Estimated by a model fitted to DFT

- ferroelectric orthorhombic HfO2, 1NN complex of substitutional W on the Hf site with Fe at an interstitial site: surrogate HSE06 charge-neutral pair binding energy 0.51 eV
- monoclinic ZrO2, first-neighbour pair formed by one Ca atom in place of a host Zr atom and one O atom in an interstitial position: surrogate HSE06 binding energy with pair and constituents neutral 1.4 eV
- sinoite (Si2N2O), nearest-neighbor pair of scandium replacing a silicon atom and beryllium in place of one silicon atom: surrogate HSE06 (remark: shallow levels aren't counted) energy of the 0/-1 transition above the valence band top 1.33 eV
- β-Ga2O3, Ta_Ga substitution next to a Ga_i interstitial: estimated HSE06 (remark: shallow levels aren't counted) +3/+1 level, VBM-referenced 3.52 eV
- HfZrO4 (Pc), Ga_Hf-In_Zr complex, an ordered alloy: ML-HSE06 binding energy, neutral complex from neutral partners 0.81 eV
- rutile GeO2 (P42/mnm), Ni interstitial and the K-on-Ge substitution side by side: ML-HSE06 (remark: shallow levels aren't counted) 0/-1 level relative to the VBM 1.13 eV
- β-Si3N4, first-neighbour pair formed by a single P atom replacing Si and Sn occupying one Si site: ML-HSE06 binding energy evaluated at mid-gap 0.14 eV
- InP (F-43m), 0 state of W(i), zinc-blende: ML-HSE06 energy barrier for diffusion (excluding formation) 1.2 eV
- hexagonal GaN, Ni_i defect and substitutional Mn on the Ga site side by side: ML-predicted HSE06 pair binding energy at total charge 0 1.29 eV
- diamond cubic Si (Fd-3m), C_Si substitutional defect adjacent to an interstitial Mn atom: ML-HSE06 energy gain upon C_Si(0) + Mn_i(+2) → C_Si–Mn_i(+2) -0.09 eV
- 4H-SiC (P63mc), 1NN complex of the Au_C substitutional defect with C at a site normally held by Si: estimated HSE06 (remark: shallow levels aren't counted) (+1/0) level measured from the valence band maximum 0.94 eV
- rutile SnO2, Mg on the Sn site beside Hf substituting for Sn: surrogate HSE06 pair binding energy (Hf_Sn(0) + Mg_Sn(-1) → Hf_Sn–Mg_Sn(-1)) 0.45 eV
- α-quartz SiO2 (P3221), vacant O site beside Se replacing an O atom: ML-predicted HSE06 (remark: shallow levels aren't counted) transition level above valence band (0/-1) 7.38 eV
- rhombohedral LaAlO3, scandium on the aluminum site paired with tin in place of one lanthanum atom: ML-estimated HSE06 binding energy of the +2 complex 0.29 eV
- α-Al2O3, nearest-neighbor pair of a Na_i interstitial and substitutional F on the O sublattice: estimated HSE06 charge-neutral pair binding energy 2.43 eV
- zircon, ZrSiO4, Ni_Zr-Na_i pair: surrogate HSE06 (remark: shallow levels aren't counted) 0/-1 level relative to the VBM 1.57 eV